{"formula": "amorphous Sn0.45In0.35Ga0.2O1.725", "xc": "ML-r2SCAN+rVV10", "remark": "a learned potential made the glass", "Young's modulus of elasticity [GPa]": 120}
{"formula": "amorphous S44Ge31Se25", "xc": "ML-r2SCAN+rVV10", "remark": "a learned potential made the glass", "Young's modulus of elasticity [GPa]": 14.2}